Sc₄ZnAg₂Te₂Se₆ — ML-estimated forbidden gap: 0.80 eV
CrCo₂O₅ — ML-estimated forbidden gap: 1.78 eV
SrSbTe₂F — ML-estimated forbidden gap: 0.75 eV
BaCdGeSe₄ — ML-estimated forbidden gap: 2.52 eV
Cr₂CsLuO₈ — ML-estimated forbidden gap: 2.54 eV
CuCr₀.₉In₀.₁O₂ — ML-estimated forbidden gap: 2.18 eV
Ge₀.₄Sn₀.₆S — ML-estimated forbidden gap: 0.92 eV
K0.9Na0.1TbZnTe3 — ML-estimated forbidden gap: 1.17 eV
Cu₆PO₅Cl — ML-estimated forbidden gap: 2.32 eV
LaVCl5O16 — ML-estimated forbidden gap: 4.29 eV
Lu(KSe)₃ — ML-estimated forbidden gap: 2.63 eV
InSb2Se4F — ML-estimated forbidden gap: 1.07 eV
Ba2SrCs2(SeO)2 — ML-estimated forbidden gap: 3.08 eV
BiOBr0.28I0.72 — ML-estimated forbidden gap: 1.71 eV
Sr₂Ni₀.₈₅Zn₀.₁₅SeO₆ — ML-estimated forbidden gap: 3.82 eV
Lu₁.₅Yb₀.₅Ti₂O₇ — ML-estimated forbidden gap: 3.18 eV